Estimated by a model fitted to DFT

According to estimated r2SCAN+rVV10, a Fm-3m NdTe(100)/I-4 BPO4(100) junction (remark: this method failed a lab check: work of separation) has a W_sep of 0.61 J m-2.
At the estimated r2SCAN+rVV10 level, a R-3m PdCoO2(0001)/P4/nmm LaOCl(001) junction (remark: this method failed a lab check: work of separation) shows a W_sep of 1.13 J m-2.
According to estimated r2SCAN+rVV10, Cmcm ScGe(111) on P4/nmm BaHCl(001) (remark: this method failed a lab check: work of separation) has a W_sep of 0.55 J m-2.
At the estimated r2SCAN+rVV10 level, a Fm-3m Pb(111)/Cmcm Fe3Al2Si4(001) junction shows a W_sep of 2.1 J m-2.
According to estimated r2SCAN+rVV10, a Cmcm Hf3AlN(010)/Fd-3m NdPt2(110) junction has a W_sep of 4.23 J m-2.
At the estimated r2SCAN+rVV10 level, P63/mmc Mo2GaC(0001) on C2/m As2Te3(100) (remark: this method failed a lab check: work of separation) shows a W_sep of 3.22 J m-2.
According to estimated r2SCAN+rVV10, a Pnma Cr3C2(001)/P6_3/mmc PtSb(10-10) junction has a W_sep of 2.49 J m-2.
According to estimated r2SCAN+rVV10, a Pm-3m LaCd(100)/Fm-3m TaC(100) junction has a W_sep of 2.06 J m-2.